# Surrogate-model predictions (not simulated directly)

Q: What does ML-r²SCAN+U+rVV10 give for FeAsBr6 in P-31c?
A: The VB1–VB2 splitting in the spin channel of the VBM is 0.025 eV.

Q: What does ML-DFT-r2SCAN give for La4Ga7Si5 in I4/mmm?
A: The bulk modulus divided by modulus of rigidity is 1.77.